Estimates, from a fitted model

For each compound: ML-estimated band gap [eV]; ML-estimated volume per atom [Å³]; ML-estimated heat of formation [eV atom⁻¹]; ML-estimated Debye temperature [K]
BaAg2SiSe3S 1.95 25.1 -0.9 186
Ba2CaV2O8 3.64 14.95 -3.1 361
PSnTe3 0.79 30.9 -0.12 150
AgGa0.96In0.04Te2 1.27 29.8 -0.32 180
LiSc(SeO3)2 5.52 13.76 -2.0 351
K3Bi2P3S12 2.04 26.0 -0.69 202
MgAg2GeS4 2.73 22.1 -0.66 247
Ge0.11Pb0.89S 0.93 26.1 -0.48 184
KTaSe2 1.07 22.4 -1.1 268
KSTeO3F3 4.43 16.33 -1.9 202
Na3CrHCl7O 1.97 21.7 -1.5 203
AgYGeS4 2.61 22.1 -1.1 259
PrS0.114O5.586 2.81 16.08 -1.5 247
Ca2InTa0.95V0.05O6 (P21/c) 3.82 12.46 -3.0 486
LiFeH3 1.54 7.17 -0.21 615
Cd(SbSe2)2 1.14 26.9 -0.36 164
BaAgBS3 2.83 22.1 -1.1 225
Ba2AlSbS5 2.66 26.9 -1.6 231
MnP0.95As0.05S3 2.90 20.8 -0.69 254
Ge0.96Si0.04Te 0.68 27.3 -0.21 212
Li2ZnSiS4 3.96 19.34 -1.2 373
AsIrSi 1.07 15.92 -0.57 383
Li2ZnSiTe4 1.88 28.3 -0.63 189
Sr2Co2W2O11 1.80 12.53 -2.3 369